Surrogate-model predictions

Calculations on AgMg(110) on ReO3(110) (rhenium trioxide structure) with estimated r2SCAN+rVV10 (remark: this method has passed no lab check, and failed one on pairs that react) yield a work of interfacial separation per unit area of 1.57 J/m^2. With estimated r2SCAN+rVV10, we obtain for the Al(100) (Fm-3m)/NdHg(110) (Pm-3m) interface an interface separation energy of 1.92 J/m^2. With estimated r2SCAN+rVV10, we obtain for the W(111) (Pm-3n)/Zn(0001) (P6$_3$/mmc) interface an interface separation energy of 3.85 J/m^2. Calculations on Au(001) in contact with Hf-terminated SrHfO$_3$(010) with estimated r2SCAN+rVV10 (remark: this method failed a lab check: a work of adhesion's change between two substrates) yield a work of interfacial separation per unit area of 1.06 J/m^2. With estimated r2SCAN+rVV10, we obtain for Cmcm CrB(111) on Fm-3m Ac(110) an interface separation energy of 2.63 J/m^2. With estimated r2SCAN+rVV10, we obtain for the NiSb$_2$(010) (Pnnm)/NbC(100) (Fm-3m) interface an interface separation energy of 1.01 J/m^2. With estimated r2SCAN+rVV10, we obtain for the PdGa(110) (P2$_1$3)/Nb$_3$Al$_2$C(110) (P4$_1$32) interface an interface separation energy of 3.52 J/m^2. Calculations on the Nb$_3$Se$_4$(10-10) (P6$_3$/m)/TiTc(110) (Pm-3m) interface with estimated r2SCAN+rVV10 yield an interface separation energy of 2 J/m^2. Calculations on the AlAs(100) (F-43m)/LaInO$_3$(100) (Pnma) interface with estimated r2SCAN+rVV10 yield an interface separation energy of 1.62 J/m^2. Calculations on the Ag(100) (Fm-3m)/YPt$_3$(100) (Pm-3m) interface with estimated r2SCAN+rVV10 yield an interface separation energy of 3.55 J/m^2. Calculations on the LaRh$_2$(110) (Fd-3m)/BaTe$_3$(001) (P-42$_1$m) interface with estimated r2SCAN+rVV10 (remark: this method failed a lab check: work of separation) yield an interface separation energy of 2.03 J/m^2. Calculations on the CaBr$_2$(110) (Pnnm)/B$_6$As(01-12) (R-3m) interface with estimated r2SCAN+rVV10 yield an interface separation energy of 0.68 J/m^2. Calculations on the ScSb(100) (Fm-3m)/NiAs(10-10) (P6$_3$/mmc) interface with estimated r2SCAN+rVV10 yield an interface separation energy of 0.99 J/m^2. With estimated r2SCAN+rVV10, we obtain for the TeO$_3$(0001) (R-3c)/AlF$_3$(0001) (R-3c) interface an interface separation energy of 1.62 J/m^2. Calculations on the Pb(100) (Fm-3m)/SrN$_2$O$_6$(100) (Pa-3) interface with estimated r2SCAN+rVV10 (remark: this method failed a lab check: work of separation) yield an interface separation energy of 0.3 J/m^2. With estimated r2SCAN+rVV10, we obtain for the ThO$_2$(111) (Fm-3m)/RbErO$_2$(0001) (R-3m) interface an interface separation energy of 0.19 J/m^2.